A fitted model's guesses for known or invented materials (not simulated directly).

[ML-r²SCAN] ZnSeO₃ (zinc selenite) (space group Pbca), (001) face, from the bulk band edges: ionization energy = 6.99 eV
[ML-r²SCAN+rVV10] Cu₃NbSe₂S₂ (space group Cmm2), (010) face, from the bulk band edges: ionization energy = 4.88 eV
[ML-r²SCAN] LiHSeO₄ (space group P2₁/c), (100) face, from the bulk band edges: ionization energy = 8.09 eV
[ML-r²SCAN+rVV10] DyICl2 (space group C2/m), (20-1) surface, from the bulk band edges (remark: 4f levels left out): ionization energy = 7.35 eV
[ML-r²SCAN] P₃N₅ (phosphorus(V) nitride) (space group Cmcm), (001) face, from the bulk band edges: ionization energy = 6.78 eV
[ML-r²SCAN] SmBN₂ (space group R3̄c), (112̄0) face, from the bulk band edges (remark: 4f levels left out): ionization energy = 3.32 eV
[ML-r²SCAN+rVV10] ordered MgTe₀.₇₅Se₀.₂₅ (space group Pmn2₁), (110) face, from the bulk band edges: ionization energy = 6.25 eV
[ML-HSE] Be₆In₆Ga₃As₁₃ (space group R3̄), (101̄1) face, from the bulk band edges: ionization energy = 4.94 eV
[ML-r²SCAN] YAg(SiO₃)₂ (space group C2/c), (111̄) face, from the bulk band edges: ionization energy = 6.47 eV
[ML-r²SCAN+U] Y₂MnWO₆ (space group P2₁/c), (101̄) face, from the bulk band edges: ionization energy = 4.04 eV
[ML-r²SCAN+U] Bi₂MnGaO₆ (space group P1), (001) face, from the bulk band edges: ionization energy = 4.86 eV
[ML-r²SCAN] NaSe2 (space group I-42d), (110) surface, from the bulk band edges: ionization energy = 5.27 eV
[ML-r²SCAN+rVV10] TeHfS3 (space group P21/c), (110) surface, from the bulk band edges: ionization energy = 5.46 eV
[ML-HSE] KNa₅AlAs₃ (space group P2₁/c), (101̄) face, from the bulk band edges: ionization energy = 2.76 eV
[ML-r²SCAN] LaMoSbO₆ (space group P2₁/m), (001) face, from the bulk band edges: ionization energy = 7.25 eV
[ML-HSE] C₂₀H₁₈N₂O₂S₂ (space group P1̄), (010) face, from the bulk band edges: ionization energy = 5.63 eV